{"formula": "WN (10-10) [P-6m2]/Sr3Ti2O7 (001) [I4/mmm]", "xc": "ML-r²SCAN+rVV10", "remark": "this method failed a lab check", "work of separation per unit area [J/m²]": 0.96}
{"formula": "Fd-3m Ge(110) on P6322 Ni3N(0001)", "xc": "ML-r²SCAN+rVV10", "remark": "this method failed a lab check", "work of separation per unit area [J/m²]": 3.19}
{"formula": "HfSe3 (101) [P21/m]/SrTiO3 (100) [Pm-3m]", "xc": "ML-r²SCAN+rVV10", "remark": "this method failed a lab check", "work of separation per unit area [J/m²]": 0.52}
{"formula": "Fm-3m Pt(111) on P63mc InN(10-10)", "xc": "ML-r²SCAN+rVV10", "remark": "this method failed a lab check", "work of separation per unit area [J/m²]": 2.67}
{"formula": "I4/mmm Ca4Sb2O(001) on R-3m TlBiS2(10-14), fit 2", "xc": "ML-r²SCAN+rVV10", "remark": "this method failed a lab check", "work of separation per unit area [J/m²]": 0.76}
{"formula": "Al (110) [Fm-3m]/TaSi2 (10-10) [P6422]", "xc": "ML-r²SCAN+rVV10", "remark": "this method failed a lab check", "work of separation per unit area [J/m²]": 2.91}
{"formula": "I4/mmm ZrAl3(001) on Fd-3m C(111)", "xc": "ML-r²SCAN+rVV10", "remark": "this method failed a lab check", "work of separation per unit area [J/m²]": 5.71}
{"formula": "I41/amd Sn(100) on P63/mmc BN(0001)", "xc": "ML-r²SCAN+rVV10", "remark": "this method failed a lab check", "work of separation per unit area [J/m²]": 0.35}
{"formula": "CuInTe2 (001) [I-42d]/CaWO4 (001) [I41/a]", "xc": "ML-r²SCAN+rVV10", "remark": "this method failed a lab check", "work of separation per unit area [J/m²]": 0.23}
{"formula": "MnPt (001) [P4/mmm]/BAs (110) [F-43m], coincidence cell 2", "xc": "ML-r²SCAN+rVV10", "remark": "this method failed a lab check", "work of separation per unit area [J/m²]": 2.52}
{"formula": "HfO2 (10-1) [P21/c]/PbSe (100) [Fm-3m], coincidence cell 2", "xc": "ML-r²SCAN+rVV10", "remark": "this method failed a lab check", "work of separation per unit area [J/m²]": 0.75}
{"formula": "ZnTiO3 (0001) [R-3]/Bi4Ge3O12 (110) [I-43d]", "xc": "ML-r²SCAN+rVV10", "remark": "this method failed a lab check", "work of separation per unit area [J/m²]": 1.08}
{"formula": "Pt5Se4 (001) [P21/c]/BeTe (110) [F-43m]", "xc": "ML-r²SCAN+rVV10", "remark": "this method failed a lab check", "work of separation per unit area [J/m²]": 0.56}
{"formula": "NbSe3 (001) [P21/m]/NbFeSb (100) [F-43m]", "xc": "ML-r²SCAN+rVV10", "remark": "this method failed a lab check", "work of separation per unit area [J/m²]": 1.78}
{"formula": "P21/c Pd7Se2(001) on 4H SiC(11-20)", "xc": "ML-r²SCAN+rVV10", "remark": "this method failed a lab check", "work of separation per unit area [J/m²]": 2.72}
{"formula": "P63/mmc AuSn(0001) on P41212 TeO2(101)", "xc": "ML-r²SCAN+rVV10", "remark": "this method failed a lab check", "work of separation per unit area [J/m²]": 0.69}
{"formula": "HfSiO4 (110) [I41/amd]/GePSe (001) [Pnna]", "xc": "ML-r²SCAN+rVV10", "remark": "this method failed a lab check", "work of separation per unit area [J/m²]": 0.26}
{"formula": "FeSe2 (101) [Pnnm]/Mo2N (001) [I41/amd]", "xc": "ML-r²SCAN+rVV10", "remark": "this method failed a lab check", "work of separation per unit area [J/m²]": 2.15}
{"formula": "SrCl2 (111) [Fm-3m]/InS (010) [Pnnm]", "xc": "ML-r²SCAN+rVV10", "remark": "this method failed a lab check", "work of separation per unit area [J/m²]": 0.40}
{"formula": "Ti2InN (0001) [P63/mmc]/SnO2 (100) [P42/mnm], coincidence cell 3", "xc": "ML-r²SCAN+rVV10", "remark": "this method failed a lab check", "work of separation per unit area [J/m²]": 5.45}
{"formula": "ZrN (100) [Fm-3m]/MoTe2 (0001) [P63/mmc]", "xc": "ML-r²SCAN+rVV10", "remark": "this method failed a lab check", "work of separation per unit area [J/m²]": 0.98}
{"formula": "AgSbF6 (100) [Ia-3]/BaSnO3 (100) [Pm-3m]", "xc": "ML-r²SCAN+rVV10", "remark": "this method failed a lab check", "work of separation per unit area [J/m²]": 0.96}
{"formula": "Pd3S (110) [Cmcm]/NbAu2 (10-10) [P6/mmm], coincidence cell 3", "xc": "ML-r²SCAN+rVV10", "remark": "this method failed a lab check", "work of separation per unit area [J/m²]": 4.05}
{"formula": "HfO2 (100) [P42/nmc]/BaO2 (001) [I4/mmm]", "xc": "ML-r²SCAN+rVV10", "remark": "this method failed a lab check", "work of separation per unit area [J/m²]": 1.04}